amorphous Ho₀.₇Hf₀.₃O₁.₆₅–1L WSe₂ interface by ML-r2SCAN with hybrid band edges (remark: a learned potential made the glass; this method failed a lab check; 4f levels left out) -> electron barrier 2.49 eV
amorphous In₀.₆Y₀.₄O₁.₅–1L MoS₂ interface by ML-r2SCAN with hybrid band edges (remark: a learned potential made the glass; this method failed a lab check) -> electron barrier 0.70 eV
amorphous Ru0.6Pr0.4O1.8 on 4H-SiC by ML-r2SCAN with hybrid band edges (remark: a learned potential made the glass; this method failed a lab check; 4f levels left out) -> electron barrier -0.33 eV
amorphous Ga₀.₆Sc₀.₄O₁.₅–GaN interface by ML-r2SCAN with hybrid band edges (remark: a learned potential made the glass; this method failed a lab check) -> electron barrier 1.00 eV